Estimated by a model fitted to DFT

With estimated r2SCAN+rVV10, we obtain for a tetragonal Mo5Si3(101)/tetragonal NiF2(101) stack (remark: this method failed a lab check: work of separation) a work of separation of 1.39 J/m².
With estimated r2SCAN+rVV10, we obtain for a cubic VN(100)/monoclinic Cu2SiS3(010) stack (remark: this method failed a lab check: work of separation) a work of separation of 0.8 J/m².
Calculations on a hexagonal WC(11-20)/orthorhombic Ca3VN3(001) stack with estimated r2SCAN+rVV10 (remark: this method failed a lab check: work of separation) yield a work of separation of 2.63 J/m².
Calculations on a tetragonal Ti5Si4(100)/tetragonal Ta3B2(100) stack with estimated r2SCAN+rVV10 yield a work of separation of 4.89 J/m².
Calculations on a tetragonal HfH2(101)/rhombohedral RbErS2(10-14) stack with estimated r2SCAN+rVV10 (remark: this method failed a lab check: work of separation) yield a work of separation of 0.86 J/m².
Calculations on Pm-3m BaMoO3(111) on Fm-3m Au(100) with estimated r2SCAN+rVV10 yield a work of separation of 2.75 J/m².
With estimated r2SCAN+rVV10, we obtain for Pm-3m ScAl3(111) on R-3m B13C2(0001) a work of separation of 3.65 J/m².
Calculations on an orthorhombic Ba3P4(110)/trigonal CuScS2(11-20) stack with estimated r2SCAN+rVV10 yield a work of separation of 1.15 J/m².
Calculations on an orthorhombic BaAg2(112)/tetragonal CuGaS2(110) stack with estimated r2SCAN+rVV10 (remark: this method failed a lab check: work of separation) yield a work of separation of 1.34 J/m².
With estimated r2SCAN+rVV10, we obtain for a B2 TbMg(110)/cubic Ir(110) stack a work of separation of 4.69 J/m².
Calculations on a cubic Ir(110)/C15 NdMg2(111) stack with estimated r2SCAN+rVV10 yield a work of separation of 4.46 J/m².
With estimated r2SCAN+rVV10, we obtain for a hexagonal Pt2Ge(11-21)/tetragonal Hf5Te4(110) stack a work of separation of 2.02 J/m².
Calculations on an orthorhombic PtSi(100)/orthorhombic KCuO2(010) stack with estimated r2SCAN+rVV10 (remark: this method failed a lab check: work of separation) yield a work of separation of 0.44 J/m².
With estimated r2SCAN+rVV10, we obtain for a tetragonal La2O2Te(103)/rhombohedral RbLuSe2(10-14) stack a work of separation of 1.04 J/m².
Calculations on a bcc Mo(100)/hexagonal Zr(0001) stack with estimated r2SCAN+rVV10 yield a work of separation of 4.78 J/m².
With estimated r2SCAN+rVV10, we obtain for a cubic MgPd(100)/cubic Rb2Se(110) stack (remark: this method failed a lab check: work of separation) a work of separation of 1 J/m².